Estimates, from a fitted model

ML-estimated elastic constant C33 [gigapascals]:
ScSCl is 34
FeSeBr3 is 22
Mg0.029Hf0.029Al0.942N0.95Ga0.05 is 340
Ba3C is 31
KAl3H10 (space group P63mc) is 65
Ce3Co6Ag3Au is 170
HoRh2B2O is 340
Al0.15In0.85PS4 is 39